Provenance: each value below was estimated by a machine-learned model emulating the named method, and none was calculated or measured. Some random noise has been added.

Property: segregation energy; system: the BaGe (relaxed from COD 2311050)/Si(111) heterointerface hosting an extra F atom between lattice sites (remark: an idealized interface); ML-estimated r2SCAN value: -4.0 eV.
Our ML-estimated r2SCAN estimate of the best-site segregation energy (interface minus semiconductor interior) for the N interstitial placed at the BaGe6 (relaxed from COD 4341768)-on-Si(001) interface (remark: an idealized interface) is about -2.21 eV.
Next is the first-neighbour pair formed by an interstitial F atom and a single Fe atom replacing Ge in Ge (Fd-3m) (remark: all defects neutral), where ML-estimated HSE06 puts the defect-defect binding energy at about 1.3 eV.
In ML-estimated HSE06, the pairwise binding energy associated with fluorite CeO2 with a vacancy left by a missing O atom sitting right next to the Na_i defect (remark: all defects neutral) is about 1.1 eV.
Using ML-estimated r2SCAN+rVV10, we find that the work of adhesion (energy per area to part the interface into relaxed surfaces, leaving the impurity where the energy is lower) for the Pd(111)/rock salt-type TiN(001) stack with 3.4 atoms of S per square nanometre between the layers (remark: this method has passed no lab check, and failed one on pairs that react) is 2.1 J/m².
